Q: What does ML-r2SCAN with HSE06's shift give for non-crystalline 54.8In2O3-19.1Na2O-26.1SnO2 (mol%) (remark: a learned potential made the glass; this method failed a lab check)?
A: The optical constant n at 633 nm is 2.052.

Task: estimate the ML-r2SCAN with HSE06's shift result for non-crystalline Al71H15N8O6 (ρ = 1.809 g/cm³) (remark: a learned potential made the glass; this method failed a lab check).
Answer: optical constant n at 633 nm 2.83

Task: estimate the ML-r2SCAN with HSE06's shift result for non-crystalline Hf0.55Ta0.45O0.588N1.092 (remark: a learned potential made the glass; this method failed a lab check).
Answer: optical constant n at 633 nm 2.610

Q: What does ML-r2SCAN with HSE06's shift give for amorphous C31Si13B33N23 at 3.048 g/cm³ (remark: a learned potential made the glass; this method failed a lab check)?
A: The optical constant n at 633 nm is 2.71.

Q: What does ML-r2SCAN with HSE06's shift give for non-crystalline 65.3Ta2O5-34.7SiO2 (mol%) (remark: a learned potential made the glass; this method failed a lab check)?
A: The optical constant n at 633 nm is 1.965.

Task: estimate the ML-r2SCAN with HSE06's shift result for non-crystalline 43.3Bi2O3-26Ta2O5-23.1Ga2O3-7.7PbO (mol%) (remark: a learned potential made the glass; this method failed a lab check).
Answer: optical constant n at 633 nm 2.218

Task: estimate the ML-r2SCAN with HSE06's shift result for non-crystalline Ta90H10 (ρ = 2.140 g/cm³) (remark: a learned potential made the glass; this method failed a lab check).
Answer: optical constant n at 633 nm 2.638

Task: estimate the ML-r2SCAN with HSE06's shift result for amorphous Al75Ti16Zn9 oxide (remark: a learned potential made the glass; this method failed a lab check).
Answer: optical constant n at 633 nm 1.825

Task: estimate the ML-r2SCAN with HSE06's shift result for amorphous Te61Hf27C12 oxide (remark: a learned potential made the glass; this method failed a lab check).
Answer: optical constant n at 633 nm 2.056

Q: What does ML-r2SCAN with HSE06's shift give for non-crystalline 67.5Ta2O5-24.6TiO2-7.9Nb2O5 (mol%) (remark: a learned potential made the glass; this method failed a lab check)?
A: The optical constant n at 633 nm is 2.147.

Q: What does ML-r2SCAN with HSE06's shift give for non-crystalline 27.4In2O3-43.3SnO2-29.3GeO2 (mol%) (remark: a learned potential made the glass; this method failed a lab check)?
A: The optical constant n at 633 nm is 2.027.

Task: estimate the ML-r2SCAN with HSE06's shift result for non-crystalline 38.5Na2O-32.5Al2O3-29.1SiO2 (mol%) (remark: a learned potential made the glass; this method failed a lab check).
Answer: optical constant n at 633 nm 1.544

Q: What does ML-r2SCAN with HSE06's shift give for non-crystalline 68.1Y2O3-31.9SiO2 (mol%) (remark: a learned potential made the glass; this method failed a lab check)?
A: The optical constant n at 633 nm is 1.911.

Task: estimate the ML-r2SCAN with HSE06's shift result for non-crystalline 54TiO2-23ZrO2-23HfO2 (mol%) (remark: a learned potential made the glass; this method failed a lab check).
Answer: optical constant n at 633 nm 2.291

Q: What does ML-r2SCAN with HSE06's shift give for amorphous Y59Ta41 oxide (remark: a learned potential made the glass; this method failed a lab check)?
A: The optical constant n at 633 nm is 2.049.

Q: What does ML-r2SCAN with HSE06's shift give for amorphous Hf64Si19Mg10Al7 oxynitride with 25% N (remark: a learned potential made the glass; this method failed a lab check)?
A: The optical constant n at 633 nm is 2.104.

Q: What does ML-r2SCAN with HSE06's shift give for amorphous Hf86K14 oxide (remark: a learned potential made the glass; this method failed a lab check)?
A: The optical constant n at 633 nm is 2.014.

Task: estimate the ML-r2SCAN with HSE06's shift result for non-crystalline 43.1Al2O3-46.2SiO2-10.8Ta2O5 (mol%) (remark: a learned potential made the glass; this method failed a lab check).
Answer: optical constant n at 633 nm 1.673

Task: estimate the ML-r2SCAN with HSE06's shift result for non-crystalline 46TeO2-30ZrO2-17ZnO-7HfO2 (mol%) (remark: a learned potential made the glass; this method failed a lab check).
Answer: optical constant n at 633 nm 2.101

Q: What does ML-r2SCAN with HSE06's shift give for non-crystalline 67MgO-19.8TeO2-9.9Nb2O5-3.3SiO2 (mol%) (remark: a learned potential made the glass; this method failed a lab check)?
A: The optical constant n at 633 nm is 1.927.

Q: What does ML-r2SCAN with HSE06's shift give for non-crystalline 66.7ZrO2-18.7Al2O3-14.7Y2O3 (mol%) (remark: a learned potential made the glass; this method failed a lab check)?
A: The optical constant n at 633 nm is 2.026.

Q: What does ML-r2SCAN with HSE06's shift give for non-crystalline 49.3Y2O3-37.3TeO2-13.4WO3 (mol%) (remark: a learned potential made the glass; this method failed a lab check)?
A: The optical constant n at 633 nm is 2.032.

Task: estimate the ML-r2SCAN with HSE06's shift result for non-crystalline Si0.76Nb0.24O1.76N0.24 (remark: a learned potential made the glass; this method failed a lab check).
Answer: optical constant n at 633 nm 1.712

Task: estimate the ML-r2SCAN with HSE06's shift result for amorphous Sb55Ca45 oxide (remark: a learned potential made the glass; this method failed a lab check).
Answer: optical constant n at 633 nm 1.915

Q: What does ML-r2SCAN with HSE06's shift give for non-crystalline Al0.6Si0.21B0.19O0.279N0.884 (remark: a learned potential made the glass; this method failed a lab check)?
A: The optical constant n at 633 nm is 1.965.

Q: What does ML-r2SCAN with HSE06's shift give for amorphous Ca88Sr12 oxide (remark: a learned potential made the glass; this method failed a lab check)?
A: The optical constant n at 633 nm is 1.869.

Q: What does ML-r2SCAN with HSE06's shift give for non-crystalline Al73H27 (ρ = 2.249 g/cm³) (remark: a learned potential made the glass; this method failed a lab check)?
A: The optical constant n at 633 nm is 3.26.

Task: estimate the ML-r2SCAN with HSE06's shift result for non-crystalline Y0.87Al0.13O1.186N0.209 (remark: a learned potential made the glass; this method failed a lab check).
Answer: optical constant n at 633 nm 2.063

Q: What does ML-r2SCAN with HSE06's shift give for non-crystalline 42.9La2O3-57.1BaO (mol%) (remark: a learned potential made the glass; this method failed a lab check)?
A: The optical constant n at 633 nm is 2.012.

Q: What does ML-r2SCAN with HSE06's shift give for non-crystalline Si0.79Al0.21O0.242N1.102 (remark: a learned potential made the glass; this method failed a lab check)?
A: The optical constant n at 633 nm is 1.966.

Task: estimate the ML-r2SCAN with HSE06's shift result for amorphous In30Al29Zn24Sn17 oxide (remark: a learned potential made the glass; this method failed a lab check).
Answer: optical constant n at 633 nm 1.953

Q: What does ML-r2SCAN with HSE06's shift give for amorphous Si52La48 oxide (remark: a learned potential made the glass; this method failed a lab check)?
A: The optical constant n at 633 nm is 1.799.